Surrogate-model predictions

| Compound | Method | Remark | Work of separation [J/m²] |
|---|---|---|---|
| C2/m Ni3Sn4(001) on Im-3m V(100) | ML-predicted r²SCAN+rVV10 | - | 3.15 |
| film of Immm RbO(011) on P-4m2 InGaP2(112) [zincblende (110)] | ML-predicted r²SCAN+rVV10 | - | 0.3 |
| HfN(001)–V(110) interface | ML-predicted r²SCAN+rVV10 | this method has passed no lab check, and failed one on pairs that react | 3.63 |
| film of Im-3m V(111) on Cmc21 Zn2PN3(100) | ML-predicted r²SCAN+rVV10 | this method failed a lab check: work of separation | 3.41 |
| film of P63/mmc Re(10-10) on Fm-3m KH(100) | ML-predicted r²SCAN+rVV10 | this method failed a lab check: work of separation | 1.19 |
| film of Fm-3m RbI(100) on Fm-3m AgBr(100) | ML-predicted r²SCAN+rVV10 | - | 0.33 |
| P63/mmc Co(0001) on Fm-3m ZrN(100) | ML-predicted r²SCAN+rVV10 | - | 2.75 |
| film of P21/c LaTaO4(100) on P31c Si3N4(10-10) | ML-predicted r²SCAN+rVV10 | - | 2.27 |
| TiN(001) on HfGeO4(001) (scheelite structure) | ML-predicted r²SCAN+rVV10 | this method failed a lab check: a work of adhesion's change between two substrates | 1.31 |
| film of Fm-3m LaS(100) on P63/mmc Cr2AlC(10-10) | ML-predicted r²SCAN+rVV10 | - | 1.31 |
| Pnma NiSi(011) on Pnma Ca2Sn(100) | ML-predicted r²SCAN+rVV10 | this method failed a lab check: work of separation | 1.98 |
| film of P-1 Nb2Se9(001) on I4/mmm K2HgO2(001) | ML-predicted r²SCAN+rVV10 | - | 0.18 |
| film of Fm-3m HfC(100) on Pm-3m SrZrO3(100) | ML-predicted r²SCAN+rVV10 | this method failed a lab check: work of separation | 1.51 |
| film of I41md NbAs(001) on P-6m2 MoC(10-10) | ML-predicted r²SCAN+rVV10 | - | 5.17 |
| film of Fm-3m Au(111) on Fm-3m Rb2SnCl6(100) | ML-predicted r²SCAN+rVV10 | this method failed a lab check: work of separation | 0.26 |
| P4/mmm FePt(100) on Fd-3m Ge(110) | ML-predicted r²SCAN+rVV10 | this method failed a lab check: work of separation | 2.82 |
| film of I4/mcm Ta2B(101) on P63/mmc Zr2InN(0001) | ML-predicted r²SCAN+rVV10 | - | 4.26 |
| film of Fm-3m YSe(100) on Pbam Ru5Si3(100) | ML-predicted r²SCAN+rVV10 | - | 2.48 |
| film of Cmcm Pd3Te2(010) on Fm-3m NaCl(110) | ML-predicted r²SCAN+rVV10 | this method failed a lab check: work of separation | 0.46 |
| film of P6/mmm SrAg5(10-10) on I-42d AgGaTe2(110) | ML-predicted r²SCAN+rVV10 | this method failed a lab check: work of separation | 1.28 |
| film of P4/mbm Hf3Si2(100) on Pnma CaZrO3(010) | ML-predicted r²SCAN+rVV10 | this method failed a lab check: work of separation | 1.9 |
| film of Pm-3m Pd3Sn(100) on P63/mmc VP(10-10) | ML-predicted r²SCAN+rVV10 | - | 3.25 |
| YVO4(100)–Ni(001) interface | ML-predicted r²SCAN+rVV10 | this method failed a lab check: a work of adhesion's change between two substrates | 1.21 |
| film of Cmcm CaAg(001) on F-43m ZnSe(110) | ML-predicted r²SCAN+rVV10 | this method failed a lab check: work of separation | 1.24 |